These calculated values have been blurred a little, so none is exact

approximate HSE06 gives Si on the Hf site next to an O vacancy in polar orthorhombic HfO2 an energy released by the reaction Si_Hf(0) + v_O(+2) → Si_Hf–v_O(+2) of 1.34 eV.